Rough figures, taken from calculations and perturbed at random

At the approximate HSE06 hybrid DFT level, Hf_Al-V_Al in θ-alumina shows an Eb (Hf_Al^{•} + V_Al^{×} → (Hf_Al-V_Al)^{•}, > 0 is attractive) of 0.25 eV.